Machine-learning estimates, not calculations

[ML-predicted HSE06] GaN, interstitial vanadium complexed with a substitutional zinc impurity at the gallium site: pairing energy for Fermi energy at mid-gap (energy released on pairing) = 1.76 eV
[ML-HSE06] c-Si, complex of F substituting for Si and a Be atom at an interstitial site: pair binding energy for a Fermi level at the valence band's top = 0.62 eV
[ML-predicted HSE06] α-quartz SiO2, N at an O site paired with interstitial Cu: binding energy (positive if they attract) (N_O(-1) + Cu_i(-1) → N_O–Cu_i(-2)) = -0.25 eV
[ML-estimated r2SCAN] monoclinic ZrO2, Co interstitial [+1]: activation energy for migration = 2.93 eV